Task: estimate the ML-r2SCAN result for YAu3C3 (No. 2).
Answer: crystal density 10.7 g cm⁻³

Task: estimate the ML-r2SCAN result for LaAu4Al (No. 191).
Answer: crystal density 12.9 g cm⁻³

Task: estimate the ML-r2SCAN result for Ta2CoAl8 (P4/mmm).
Answer: crystal density 6.28 g cm⁻³

Task: estimate the ML-r2SCAN result for Sc3Zr3Sn (No. 176).
Answer: crystal density 5.29 g cm⁻³